{"compound": "Fm-3m TaC(100) on P-3m1 PtS2(0001)", "method": "ML-r2SCAN+rVV10", "remark": "this method failed a lab check", "work of separation [J/m²]": 1.0}
{"compound": "Na2LiSbNb2O6", "space_group": "Cmcm", "method": "ML-r²SCAN", "mean lattice thermal conductivity with one isotope of each element at 300 K by the Boltzmann equation in r2SCAN [W/(m K)]": 9}